Machine-learning estimates, not calculations

compound, functional, remark, work of separation W_sep [J m⁻²]
P63/mmc Nb2GaC(0001) on Fd-3m ZrW2(111), ML-estimated r²SCAN+rVV10, -, 6.3
monoclinic Sb₂AsS₂(201̄) on top of monoclinic GaTe(201̄), ML-estimated r²SCAN+rVV10, -, 0.3
δ-TaNi₃(010) on top of orthorhombic Pd₃S(110), ML-estimated r²SCAN+rVV10, -, 4.4
β-Ta₂N(0001) on top of orthorhombic In₄Te₃(010), ML-estimated r²SCAN+rVV10, this method failed a lab check: work of separation, 2.2
Mn5Si3-type Ti₅Si₃(101̄0) on top of cubic Laves phase YRh₂(100), ML-estimated r²SCAN+rVV10, -, 3.9
Pm-3m ZrRu(110) on P6422 TaSi2(10-10), ML-estimated r²SCAN+rVV10, -, 4.5
CsCl-type YAg(111) on top of body-centered cubic Ra(110), ML-estimated r²SCAN+rVV10, -, 1.2
I41/amd MoB(001) on P2/c ScNbO4(110), ML-estimated r²SCAN+rVV10, this method failed a lab check: work of separation, 1.2